{"compound": "Ac2NaRuO6", "space_group": "P6_3mc", "method": "ML-r2SCAN+U", "magnetisation μ_0M [T]": 0.000}